Estimates, from a fitted model

# ML-estimated average atomic volume [Å³]; ML-estimated thermal conductivity [W m⁻¹ K⁻¹]
Pnma SrDyH3SeO7 = 11.9 1.14
Ba2RhF7 = 15.5 1.41
Br3CS = 28 1.27
monoclinic Ta0.8Nb0.2H8N2OF5 (Cc) = 9.1 1.35
H8MoN2O4 = 9.4 1.86
HoS3 = 21 3.32
Ag2Ca2RuS5 = 20 0.90
CCl2N4 = 16.9 2.66
CsMgSmTe3 = 38 0.78
P14PbZr = 21 2.40
orthorhombic Ge3Nb2O11 (P21212) = 13.2 4.27
Cu2Ge4In2O13 = 12.5 4.55
Cr4O12Pb3Sr = 12.3 2.02
RbReSe3S = 29 1.03
CrSe2 = 19.7 7.7
Sr2MnV2HO9 = 12.7 1.51
Ag3WS3F3 = 18.1 0.449
rhombohedral AlF2.62N0.294O0.196H0.49 (R-3c) = 10.0 3.68
O6SrTeTi = 13.7 3.90
Al2Ba5F16 = 15.6 2.03
Os2PdRb2 = 29 13.5
Rb2NaBiBr6 = 36 0.355
ReSi2Ti2 = 14.6 10.8
H4K2O10S2Zn = 11.7 1.10